None of the values below was calculated or measured; each is a machine-learned estimate of what the named method would yield. Some random noise has been added.

Here the interstitial trapping energy for F at an interstitial site bound to a monovacancy with three Bi substituted in its first shell in diamond cubic Si (Fd-3m) (remark: all defects neutral) is given by surrogate HSE06 hybrid DFT as 2.41 eV.
The surrogate HSE06 hybrid DFT functional places the binding energy of the complex (neutral pair from neutral constituents, energy cost of separating the pair) for Zr on Si's site next to interstitial Hf in diamond cubic Si (Fd-3m) at 1.5 eV.
For the binding energy (positive if they attract) (between neutral defects) of Ni on Si's site next to interstitial Au in diamond cubic Si (Fd-3m), surrogate HSE06 hybrid DFT yields about 2.3 eV.
The surrogate HSE06 hybrid DFT number for the binding energy (neutral pair from neutral constituents, energy cost of separating the pair) of a defect pair of a substitutional Zn impurity at the Si site and Pd at an interstitial site (Zn_Si–Pd_i) in zinc-blende Si0.5Ge0.5 (ordered alloy structure) is 2.2 eV.
The binding energy (positive if they attract) (between neutral defects) obtained with surrogate HSE06 hybrid DFT for a vacancy of Si next to Mn on Ge's site in zinc-blende SiGe (F-43m, an ordered alloy) is 1.7 eV.
When a complex of the nitrogen interstitial and silicon-site copper in zinc-blende Si₀.₅Ge₀.₅ (F4̄3m, ordered alloy) is treated with surrogate HSE06 hybrid DFT, the E_bind for neutral defects (energy cost of separating the pair) is 1.2 eV.
With exchange and correlation described by surrogate HSE06 hybrid DFT, the total vacancy-dopant binding energy for the S3AsV cluster in diamond-cubic germanium (remark: all defects neutral) is 8.0 eV.
For the Ni_i defect trapped by a monovacancy with four Zn substituted in its first shell in diamond-cubic Ge, we find the surrogate HSE06 hybrid DFT capture energy (drop in energy on adding one neutral interstitial to the neutral cluster) to be about 1.28 eV.
The surrogate HSE06 hybrid DFT functional places the binding energy (positive if bound) for neutral defects for the F(Si)–Sᵢ complex in zinc-blende SiGe (F4̄3m, cubic, an ordered alloy) at 3.14 eV.
For the attachment energy (one extra neutral interstitial joining a neutral cluster, positive if bound) for interstitial Pd held at a vacancy decorated with three Be on adjacent substitutional sites in Si, the surrogate HSE06 hybrid DFT value is 3.3 eV.
Going by surrogate HSE06 hybrid DFT, the binding energy for neutral defects (energy cost of separating the pair) for Bi on Si's site next to interstitial Fe in diamond cubic Si (Fd-3m) should be 0.24 eV.
The pair binding energy (neutral pair from neutral constituents, energy released on pairing) that surrogate HSE06 hybrid DFT assigns to a pair made of N incorporated on the Si sublattice and Au incorporated on the Ge sublattice in zinc-blende SiGe (an ordered alloy) is 1.7 eV.
The surrogate HSE06 hybrid DFT prediction for the interstitial binding energy (relative to the existing neutral cluster and a distant neutral interstitial, positive if bound) of the defect in Si-I made by adding an extra Cl atom between lattice sites to a dopant-vacancy complex of composition BV is 4.2 eV.
